A fitted model's guesses for possibly hypothetical materials.

| Formula | Method | Remark | Density [g/cm^3] |
|---|---|---|---|
| amorphous Hf74Co17Si5Zr4 oxide | ML-r2SCAN+rVV10 | a learned potential made the glass | 8.54 |
| a-Sr<sub>19.5</sub>Zr<sub>12.4</sub>Hf<sub>8</sub>O<sub>60.2</sub> | ML-r2SCAN+rVV10 | a learned potential made the glass | 5.61 |
| zirconium-titanium-tungsten-boron metallic glass (50 at.% Zr, 30 at.% Ti, 5 at.% W and 15 at.% B) | ML-r2SCAN | a learned potential made the glass | 6.34 |
| a-Al<sub>19.1</sub>Si<sub>19.1</sub>O<sub>51.9</sub>N<sub>9.9</sub> | ML-r2SCAN+rVV10 | a learned potential made the glass | 2.79 |